Estimates, from a fitted model

For each compound: ML-estimated Debye temperature θ_D [K]; ML-estimated thermal conductivity [W/(m K)]
Al3Ge4Ir4, 290 7.3
NiNaAs, 257 9
TaAu0.54Se1.46, 192 3.1
Cu2TiTa2EuO10, 410 2.0
Pb6Sm10O21, 268 1.6
V0.98Ta0.02, 374 34
BaRh4Ge12, 292 5.0
LaRu1.96Ir0.04, 169 8